These calculated values have been blurred a little, so none is exact.

Method: approximate hybrid DFT (HSE06); property: ε(−/2−) − E_v; structure: Ag on Zn's site next to Na on Zn's site in wurtzite ZnO (P63mc); value: about 2.0 eV.
What does approximate DFT (r2SCAN) give for the E_m (3D, upper bound) of C hopping between interstitial positions in aluminium nitride (charge state +2)? about 2.19 eV.
The value we adopt for the approximate DFT (r2SCAN) ε(0/−) − E_v of O on S's site next to a vacancy of W in 2H-WS2 (P63/mmc) is about 0.17 eV.
Turning to substitutional Se on Si site 13 (6 Ti and 1 Si neighbors) in the film of the amorphous Ti0.50Si0.50/Si contact (sample 8), the approximate r2SCAN (VASP, unrelaxed, k points: 2) change in electron barrier height (ΔΦ_B,n) amounts to about -0.10 eV.
At the approximate DFT (r2SCAN) level, the GB segregation energy at the energetically preferred site for Ta alloyed with Ge (T = 650 K) is about -2.1 eV.
Checked the approximate DFT (r2SCAN) 3D migration barrier for H hopping between interstitial positions in germanium (charge state +1) and got 0.55 eV.
What does approximate hybrid DFT (HSE06) give for the binding energy E_b (positive if bound) for p-type limit, E_F = E_v of the Al(C)-P(C) complex in diamond (carbon)? about -0.74 eV.
